Calculated results with some random noise added

approximate HSE06 gives the Sc-on-Hf substitution immediately neighbouring substitutional F on the O site in HfO2 [Pca21] an energy gain upon F_O(+1) + Sc_Hf(-1) → F_O–Sc_Hf(0) of 0.29 eV.
approximate HSE06 predicts that Ga on the Mg site next to Li on the Mg site in periclase (MgO) has a binding energy (attraction positive) for Ga_Mg(+1) + Li_Mg(0) → Ga_Mg–Li_Mg(+1) of -0.25 eV.
approximate HSE predicts that an As-on-Si substitution paired with a vanadium-on-Si substitution in 4H-SiC has a binding energy for As_Si^{+} + vanadium_Si^{+} ⇌ (As_Si-vanadium_Si)^{2+} (energy cost of separating the pair) of -0.56 eV.
approximate HSE06 gives the N_O-Y_Hf pair in hafnon (HfSiO4) a complex binding energy, N_O(-1) + Y_Hf(-1) → N_O–Y_Hf(-2) of 0.16 eV.